Within ML-r²SCAN+rVV10, a dilute Ga solute in iridium (Ir) (space group Cmce) is found to have an enthalpy of dissolution of the solute from its elemental form of -0.33 eV.

Fr1 H3 Mg1 (space group P6₃/mmc) (temperature: 300) was studied in ML-r²SCAN, where its κ_L (avg., isotopically pure, 300 K, r2SCAN-BTE) equals 5.9 W/(m·K).

Sn6CoNi5 (space group Cmmm) was studied in ML-r²SCAN, where its formation energy per atom equals -0.07 eV/atom.

Within ML-r²SCAN+rVV10 with HSE06 band edges, a cubic Ca₃SnO(100)/defect chalcopyrite zinc aluminum telluride (100) junction is found to have a valence band offset of Ca₃SnO with respect to ZnAl₂Te₄ of 1.82 eV.

amorphous Zr48Si47La5 oxide was studied in ML-r²SCAN with HSE06's shift (remark: a learned potential made the glass; this method failed a lab check), where its estimated optical band gap (Tauc) equals 5.57 eV.

Within ML-r²SCAN, Ba6 Bi2 In1 N1 Si2 (space group C2/c) is found to have a formation energy per atom of -0.83 eV/atom.

P4/mmm NbRu(101) on P63mc PbI2(0001) [4H polytype] was studied in ML-r²SCAN+rVV10 with HSE06 band edges (remark: this method failed a lab check), where its n-type Schottky barrier equals -0.07 eV.

Within ML-r²SCAN+U+rVV10, a (1̄14)-oriented surface of Fe6 Na5 O12 (space group P1̄) is found to have a specific surface energy of 0.85 J m⁻².

Y2NbRu2 (space group Immm) was studied in ML-r²SCAN, where its estimated band gap equals 0.00 eV.

Se5 U1 Y2 (space group Pnma) was studied in ML-r²SCAN+rVV10, where its m_e* equals 1.50 mₑ.

B12 Ga8 K10 O35 (space group P1̄) was studied in ML-r²SCANh, where its low-frequency dielectric constant equals 5.97.

YGa2Cu12Si3Sn (space group P-3m1) was studied in ML-r²SCAN, where its shear modulus equals 52 GPa.

melt-quenched amorphous Ga₁₈.₈Zn₁₃.₂In₁₀.₇O₅₇.₄ was studied in ML-r²SCAN+rVV10 (remark: a learned potential made the glass), where its Young's modulus of elasticity equals 103 GPa.

Within ML-r²SCAN+rVV10, Fm-3m Cu(110) on P42/mnm TiO2(101) (remark: this method failed a lab check) is found to have a work of separation per unit area of 1.25 J m⁻².

Within ML-HSE06 + spin-orbit coupling, the AlGaAs (Al content 12.5%)/zinc selenide interface on a (001) GaAs substrate (remark: this method failed a lab check) is found to have a valence band offset of Al₀.₁₂₅Ga₀.₈₇₅As with respect to ZnSe of 0.86 eV.

Within ML-r²SCAN, EuGd2BeO5 (space group P21/c) is found to have a m_e* of 2.57 mₑ.

Within ML-r²SCAN+rVV10 with HSE06 band edges, a hexagonal lithium peroxide (112̄0)/cubic cadmium telluride (110) junction is found to have a valence band offset of LiO with respect to CdTe of -1.54 eV.

Within ML-r²SCAN, a (0001)-oriented surface of barium aluminum niobate (Ba₂AlNbO₆) (space group P3̄m1) is found to have a specific surface energy of 0.98 J m⁻².

Br2 F11 Na1 (space group I4/mcm) was studied in ML-r²SCAN, where its effective mass of holes equals 7.4 mₑ.

The (211) surface of Nb2Ga (space group I4/mcm) was studied in ML-r²SCAN, where its vacuum work function equals 4.36 eV.

C4 Cr2 In1 Re4 Tc1 (space group P6̄m2) was studied in ML-r²SCAN, where its formation energy per atom equals 0.03 eV/atom.

Within ML-r²SCAN, the (310) surface of Sc4RhZn (space group F-43m) is found to have a NH₃ adsorption energy using the regularized-restored SCAN (r²SCAN) functional of -1.25 eV.

Within ML-r²SCAN, a (100)-oriented surface of strontium oxide (SrO) (space group Fm3̄m) is found to have an adsorption energy E_ads of F at the r2SCAN level of 0.68 eV.

Within an ML model of a learned potential, melt-quenched amorphous Si₂₄.₅Sr₉Y₇.₄O₃₉N₂₀.₁ is found to have a mass density of 3.63 g/cm3.

Within ML-r²SCAN, SiO₂/HfO₂ (amorphous, dipole layer: Tm oxide, cation dose: 3.6×10¹⁴/cm²) (remark: a learned potential made the glass; this method failed a lab check; the HfO2 is largely crystalline) is found to have a threshold voltage shift of -0.244 V.

A (011)-oriented surface of S4 Sn1 Ti1 (space group Pnma) was studied in ML-r²SCAN+rVV10, where its ionization potential (IP) equals 6.24 eV.

amorphous Al59Si27Mg14 oxide was studied in ML-r²SCAN (remark: a learned potential made the glass), where its formation energy per atom (ΔE_f) equals -3.04 eV/atom.

Within ML-r²SCAN, Sr2CaOsO6 (space group P1) is found to have a formation energy per atom of -2.47 eV/atom.

Br6 Rb2 V1 (space group C2/c) was studied in ML-r²SCAN+U+rVV10, where its estimated band gap equals 0.55 eV.

Within ML-r²SCAN+rVV10, rhodium ditelluride/1L-WS₂ is found to have an unrelaxed W_sep of 0.30 J m⁻².

Pnma LaScO3(100) on F-43m GaSb(110) was studied in ML-r²SCAN+rVV10 (remark: this method failed a lab check), where its work of separation per unit area equals 0.87 J m⁻².

CdZnN4 (space group C2) was studied in ML-HSEsol, where its high-frequency dielectric constant ε_∞ equals 4.33.